HfCo2Zn in Fm-3m by ML-r²SCAN => bandwidth of spin-wave excitations 484 meV
Ba7Sr12CaZn4S24 in C2/m by ML-r2SCAN and r2SCAN+rVV10 => electronic contribution to the polarizability 85 Å³ per formula unit
FrSiS3 in Cc by ML-r2SCAN+rVV10 and r2SCAN => highest LO frequency of the IR-active modes 621 1/cm
Sr3Y4Ag in P4/mmm by ML-r²SCAN => bandwidth of hyperbolic dispersion 0.000 eV